Calculated results with some random noise added

Compound & Symmetry & Case & Functional & Remark & Result \\
\hline
α-Al2O3 & No. 167 & C_O–Si_Al complex & approximate HSE & some electrons of Si_Al(-3) may be the host's own & binding energy (positive if they attract) (Fermi level at the conduction band's bottom) 0.49 eV \\
monoclinic HfZrO4 & No. 7 & Vac_Hf–H_i complex, ordered alloy structure & approximate HSE & v_Hf can rearrange into a lower defect & binding energy (positive if they attract) (v_Hf(-4) + H_i(+1) → v_Hf–H_i(-3)) 2.4 eV \\
monoclinic HfO2 & No. 14 & Ti_Hf–Vac_Hf complex & approximate HSE & some electrons of Ti_Hf–v_Hf(-5) may be the host's own; Ti_Hf–v_Hf(-5) may not be converged; Ti_Hf–v_Hf can rearrange into a lower defect; v_Hf(-4) may not be converged & binding energy (positive if they attract) (Ti_Hf(-1) + v_Hf(-4) → Ti_Hf–v_Hf(-5)) -0.83 eV \\
monoclinic InGaZnO4 & No. 10 & Si_Ga–Sn_In complex, ordered alloy structure & approximate HSE & - & binding energy (positive if they attract) (Si_Ga(+1) + Sn_In(+1) → Si_Ga–Sn_In(+2)) -0.07 eV \\
diamond cubic Si & - & Sn_Si–Si_i complex & approximate HSE & - & binding energy (positive if they attract) (between neutral defects) 0.04 eV \\
beta-Si3N4 & - & C_Si–C_Si complex & approximate HSE & - & binding energy (positive if they attract) (between neutral defects) -0.15 eV \\
4H-SiC & - & O_C–Sc_Si complex & approximate HSE & - & binding energy (positive if they attract) (O_C(+1) + Sc_Si(-1) → O_C–Sc_Si(0)) 2.04 eV \\
monoclinic ZrO2 & No. 14 & Nb_Zr–Vac_O complex & approximate HSE & - & binding energy (positive if they attract) (Nb_Zr(-1) + v_O(0) → Nb_Zr–v_O(-1)) 0.62 eV \\
cubic BN & No. 216 & C_B–C_B complex & approximate HSE & some electrons of C_B–C_B(-4) may be the host's own; C_B–C_B(-4) may not be converged & binding energy (positive if they attract) (Fermi level at the conduction band's bottom) 1.2 eV \\
quartz (SiO2) & No. 154 & Ga_Si–N_O complex & approximate HSE & - & binding energy (positive if they attract) (Ga_Si(0) + N_O(0) → Ga_Si–N_O(0)) 1.82 eV \\
cubic BAs & No. 216 & Si_B–H_i complex & approximate HSE & - & binding energy (positive if they attract) (between neutral defects) 1.74 eV \\
B4 ZnO & - & F_O–H_i complex & approximate HSE & - & binding energy (positive if they attract) (F_O(+1) + H_i(+1) + 2 e⁻ → F_O–H_i(0)) -0.06 eV \\
cubic Sc2O3 & No. 206 & F_O–Si_Sc complex & approximate HSE & - & binding energy (positive if they attract) (Fermi level at the host's own trapped hole's level) 0.34 eV \\
diamond (C) & - & P_C–Si_C complex & approximate HSE & the host may rearrange around P_C–Si_C(-3) & binding energy (positive if they attract) (Fermi level at the conduction band's bottom) -0.82 eV \\
A-La2O3 & - & Zr_La–H_i complex & approximate HSE & - & binding energy (positive if they attract) (Fermi level at the conduction band's bottom) 0.22 eV \\
wurtzite AlN & No. 186 & Ge_Al–O_N complex & approximate HSE & - & binding energy (positive if they attract) (Ge_Al(-1) + O_N(+1) → Ge_Al–O_N(0)) 2.3 eV \\
alpha-GaN & - & Al_Ga–Cd_Ga complex & approximate HSE & - & binding energy (positive if they attract) (Al_Ga(0) + Cd_Ga(0) → Al_Ga–Cd_Ga(0)) -0.03 eV \\
β-Ga2O3 & C2/m & Fe on Ga's site next to Sn on Ga's site & approximate HSE & - & binding energy (positive if they attract) (between neutral defects) 0.7 eV \\
bixbyite In2O3 & No. 206 & Zr_In–F_i complex & approximate HSE & F_i can rearrange into a lower defect & binding energy (positive if they attract) (Fermi level at mid-gap) 0.61 eV \\
rhombohedral perovskite LaAlO3 & - & Ca_La–N_O complex & approximate HSE & - & binding energy (positive if they attract) (Ca_La(0) + N_O(+4) → Ca_La–N_O(+4)) 2.57 eV \\
2H-WSe2 & P63/mmc & O on Se's site next to Re on W's site & approximate HSE & the donor level of Re_W is probably too deep & binding energy (positive if they attract) (between neutral defects) -0.25 eV \\
sinoite (Si2N2O) & - & Al_Si–C_N complex & approximate HSE & - & binding energy (positive if they attract) (between neutral defects) 0.16 eV \\
cubic MgO & No. 225 & Al_Mg–Vac_O complex & approximate HSE & - & binding energy (positive if they attract) (Fermi level at the valence band's top) -0.26 eV \\
zinc blende GaAs & - & Be_Ga–Mg_Ga complex & approximate HSE & - & binding energy (positive if they attract) (between neutral defects) -0.03 eV \\